# Approximate values from a learned model for possibly hypothetical materials

formula & theory & remark & result \\
\hline
BeCaO2 gate dielectric on InAs & ML-r2SCAN with hybrid band edges & a learned potential made the glass; this method failed a lab check & conduction-band offset ΔEc (BeCaO2 relative to InAs) 3.56 eV \\
amorphous Ga0.9Ge0.1O1.13N0.28 on GaN & ML-r2SCAN with hybrid band edges & a learned potential made the glass; this method failed a lab check & conduction-band offset ΔEc (Ga0.9Ge0.1O1.13N0.28 relative to GaN) 0.27 eV \\
Ga0.8Si0.2O1.16N0.29 gate dielectric on InAlAs2 & ML-r2SCAN with hybrid band edges & a learned potential made the glass; this method failed a lab check & conduction-band offset ΔEc (Ga0.8Si0.2O1.16N0.29 relative to InAlAs2) 0.13 eV \\
amorphous Sc0.9Hf0.1O1.55 on GaN & ML-r2SCAN with hybrid band edges & a learned potential made the glass; this method failed a lab check & conduction-band offset ΔEc (Sc0.9Hf0.1O1.55 relative to GaN) 1.70 eV \\
Al0.6Si0.4O0.38N0.88 gate dielectric on Si & ML-r2SCAN with hybrid band edges & a learned potential made the glass; this method failed a lab check & conduction-band offset ΔEc (Al0.6Si0.4O0.38N0.88 relative to Si) 1.36 eV \\
Sr0.7Al0.3O1.15 gate dielectric on ML WS2 & ML-r2SCAN with hybrid band edges & a learned potential made the glass; this method failed a lab check & conduction-band offset ΔEc (Sr0.7Al0.3O1.15 relative to WS2) 3.16 eV \\
La0.8Ga0.2O1.5 gate dielectric on 4H-SiC & ML-r2SCAN with hybrid band edges & a learned potential made the glass; this method failed a lab check & conduction-band offset ΔEc (La0.8Ga0.2O1.5 relative to 4H-SiC) 0.21 eV \\
Ge0.6Hf0.4O1.45N0.36 gate dielectric on 4H-SiC & ML-r2SCAN with hybrid band edges & a learned potential made the glass; this method failed a lab check & conduction-band offset ΔEc (Ge0.6Hf0.4O1.45N0.36 relative to 4H-SiC) 0.28 eV \\
Ca0.5P0.5O1.5Er0.17 gate dielectric on GaAs & ML-r2SCAN with hybrid band edges & a learned potential made the glass; this method failed a lab check; 4f levels left out & conduction-band offset ΔEc (Ca0.5P0.5O1.5Er0.17 relative to GaAs) 3.01 eV \\
Sm0.9La0.1O1.09N0.27 gate dielectric on GaN & ML-r2SCAN with hybrid band edges & a learned potential made the glass; this method failed a lab check; 4f levels left out & conduction-band offset ΔEc (Sm0.9La0.1O1.09N0.27 relative to GaN) 0.85 eV \\
Ga0.8Al0.2O1.5 gate dielectric on ML MoS2 & ML-r2SCAN with hybrid band edges & a learned potential made the glass; this method failed a lab check & conduction-band offset ΔEc (Ga0.8Al0.2O1.5 relative to MoS2) 0.47 eV \\
LaTaO4 gate dielectric on Si3Ge & ML-r2SCAN with hybrid band edges & a learned potential made the glass; this method failed a lab check & conduction-band offset ΔEc (LaTaO4 relative to Si3Ge) 1.72 eV \\
B2Sn2O7 gate dielectric on GaN & ML-r2SCAN with hybrid band edges & a learned potential made the glass; this method failed a lab check & conduction-band offset ΔEc (B2Sn2O7 relative to GaN) 0.20 eV \\
amorphous Hf0.8Al0.2O1.16N0.5 on SiGe3 & ML-r2SCAN with hybrid band edges & a learned potential made the glass; this method failed a lab check & conduction-band offset ΔEc (Hf0.8Al0.2O1.16N0.5 relative to SiGe3) 1.76 eV \\
Tm0.8Sr0.2O1.4 gate dielectric on 4H-SiC & ML-r2SCAN with hybrid band edges & a learned potential made the glass; this method failed a lab check; 4f levels left out & conduction-band offset ΔEc (Tm0.8Sr0.2O1.4 relative to 4H-SiC) -0.14 eV \\
Ga2Zr2O7 gate dielectric on Ga2AsSb & ML-r2SCAN with hybrid band edges & a learned potential made the glass; this method failed a lab check & conduction-band offset ΔEc (Ga2Zr2O7 relative to Ga2AsSb) 1.67 eV \\
P0.9Y0.1O2.4 gate dielectric on 4H-SiC & ML-r2SCAN with hybrid band edges & a learned potential made the glass; this method failed a lab check & conduction-band offset ΔEc (P0.9Y0.1O2.4 relative to 4H-SiC) 4.63 eV \\
amorphous Sr0.8Be0.2O1 on Ge & ML-r2SCAN with hybrid band edges & a learned potential made the glass; this method failed a lab check & conduction-band offset ΔEc (Sr0.8Be0.2O1 relative to Ge) 2.06 eV \\
Al2Ge2O7 gate dielectric on 4H-SiC & ML-r2SCAN with hybrid band edges & a learned potential made the glass; this method failed a lab check & conduction-band offset ΔEc (Al2Ge2O7 relative to 4H-SiC) 0.30 eV \\
amorphous Ga0.7La0.3O1.5 on GaN & ML-r2SCAN with hybrid band edges & a learned potential made the glass; this method failed a lab check & conduction-band offset ΔEc (Ga0.7La0.3O1.5 relative to GaN) 0.96 eV \\
Hf0.6Ti0.4O2 gate dielectric on Ge & ML-r2SCAN with hybrid band edges & a learned potential made the glass; this method failed a lab check & conduction-band offset ΔEc (Hf0.6Ti0.4O2 relative to Ge) 1.79 eV \\
Hf0.6Be0.4O1.6 gate dielectric on 4H-SiC & ML-r2SCAN with hybrid band edges & a learned potential made the glass; this method failed a lab check & conduction-band offset ΔEc (Hf0.6Be0.4O1.6 relative to 4H-SiC) 1.14 eV \\
La0.6Si0.4O1.03P0.44 gate dielectric on GaN & ML-r2SCAN with hybrid band edges & a learned potential made the glass; this method failed a lab check & conduction-band offset ΔEc (La0.6Si0.4O1.03P0.44 relative to GaN) 1.64 eV \\
Si0.6La0.4O1.8 gate dielectric on InGaAs2 & ML-r2SCAN with hybrid band edges & a learned potential made the glass; this method failed a lab check & conduction-band offset ΔEc (Si0.6La0.4O1.8 relative to InGaAs2) 3.81 eV \\